Surrogate-model predictions (not first-principles results)

When Cs4Ga2PdF12 [I41/amd] (at 300 K) is calculated with ML-r2SCAN+U, the isotopically pure lattice thermal conductivity is 0.78 W/(m K).
We ran ML-RPBE on the (100) surface of CoIr3 [Pmmn] and found that its adsorption energy of H by RPBE is -0.43 eV.
When the (10-11) surface plane of AgCu5Ba4 [R3m] is calculated with ML-r2SCAN, the work function is 2.36 eV.
We ran ML-r2SCAN with hybrid band edges on Lu0.7Ti0.3O1.2N0.3 on 1L-MoS2 (remark: a learned potential made the glass; this method failed a lab check) and found that its electron barrier is 2.39 eV.
When a cubic LaPb3(110)/tetragonal CdSiAs2(101) Schottky contact is calculated with ML-r2SCAN+rVV10 with HSE06 band edges (remark: this method failed a lab check), the electron barrier is 0.64 eV.
We ran ML-r2SCAN+rVV10 on Nb0.67Si0.33O2.33 glass (remark: a learned potential made the glass) and found that its formation energy is -2.87 eV/atom.
We ran ML-r2SCAN on PtZnSr [P-6m2] and found that its formation energy is -0.75 eV per atom.
When PtSr [Fm-3m] is calculated with ML-r2SCAN+rVV10, the shear modulus is 22.7 GPa.
When the (0001) surface plane of TaRbSe2 [P63/mmc] (from the bulk band edges) is calculated with ML-HSE06, the ionization potential is 2.11 eV.
When the dilute limit of Sn doping in Au [Fm-3m] is calculated with ML-r2SCAN, the heat of solution from its element is 0.10 eV.
When In(Si) in SiSeS [P21/c] is calculated with ML-HSE06 (remark: further charges may be stable), the transition level above valence band (0/-1) is 0.95 eV.
We ran ML-r2SCAN+rVV10 with HSE06 band edges on Fm-3m CaS(100) on I-4 Cu2ZnSnS4(100) and found that its valence offset (film less substrate) is 0.30 eV.
When 1L-ZrS3 supported on Bi(0001) is calculated with ML-r2SCAN+rVV10, the unrelaxed work of separation is 0.31 J/m².
We ran ML-HSE06 on ZnTiHf2N [P4/mmm] and found that its estimated band gap is 0.00 eV.
We ran ML-r2SCAN+rVV10 with HSE06 band edges on the KBr(110)/Pt(001) interface and found that its electron barrier is 2.65 eV.
When ZnSr2SbAs [P21/m] is calculated with ML-r2SCAN+rVV10, the bulk modulus is 36.8 GPa.